Estimates, from a fitted model

Columns: ML-estimated fundamental gap [eV]; ML-estimated static permittivity; ML-estimated high-frequency dielectric constant
Al2Zn0.95Cd0.05S4 is 3.63 10.3 5.6
BaIn2Se3.96As0.04 is 2.49 10.9 5.7
Eu3Sb4Te9 is 0.45 70 24.3
Cs2SiBr6 (Fm-3m, cubic) is 3.64 6.0 3.21
Zn0.88Cd0.12S is 3.35 8.5 5.1
Li0.85Cu0.15SnSe2 is 1.06 22.8 9.6
Pr3Sc2S7 is 1.93 21.0 7.2
Sb7.85Ga0.15S9 is 1.33 68 12.9
Cs0.95K0.05Zn4P3 (P4/mmm, tetragonal) is 1.30 15.4 8.5
Na0.27K0.73AsSe2 is 1.92 12.8 5.9
Cd0.39Ga0.61Sb0.8Te0.2 is 0.69 15.2 13.1
TiSe1.2Rh0.8 is 0.48 23.0 16.7
GaCuTe4Se is 0.70 19.6 13.6
MgCoS2 (Cmme, orthorhombic) is 1.32 13.9 7.1
Ce8Sb2O15 is 2.63 20.1 4.43
Mg3SeTe2 is 3.41 7.3 4.77
Sr2Nb0.9V0.1GaS6 is 1.66 17.4 6.2
La5As1.9P0.1S9Cl3 (Pbcm, orthorhombic) is 2.90 14.3 5.6
Ce0.5La0.5FO is 3.12 15.1 3.31
Sr3Ag6P4S16 is 2.69 11.5 5.6
ZnW0.7Mo0.3O4 is 3.32 14.8 4.48
Fe0.7Co0.3Sb2O4 is 1.94 12.5 4.67
Li2EuSiS4 is 2.68 9.9 4.48
SrBiO2(NO3) is 3.06 13.2 3.55
BaZrS2.57Se0.43 is 1.68 60 7.6
Tl2Se0.6O0.4 is 0.64 34.3 13.9
SrMgSO is 4.21 10.5 3.86
Be0.06Cd0.94Te is 1.65 10.4 7.3
HfAg2Te2O6F2 is 3.08 17.8 4.13
SrLiBe2B2O6F is 7.37 8.1 2.61
PrTlTe2 is 0.94 22.6 9.5
Li1.9Cs0.1In2SiS6 is 3.60 8.8 4.69